Surrogate-model predictions

Crystal & Method & Remark & Separation work [J/m^2] \\
\hline
Nb$_{2}$C(100) on hexagonal GaN(10-10) & ML-predicted r2SCAN+rVV10 & this method failed a lab check: work of separation & 3.68 \\
Ta$_{2}$C(01-11) on InS(101) & ML-predicted r2SCAN+rVV10 & this method failed a lab check: work of separation & 2.33 \\
LaMg(110) on LaCuOS(102) & ML-predicted r2SCAN+rVV10 & this method failed a lab check: work of separation & 1.44 \\
Fddd TiSi2(010) on I-42d CuAlS2(101) & ML-predicted r2SCAN+rVV10 & this method failed a lab check: work of separation & 1.33 \\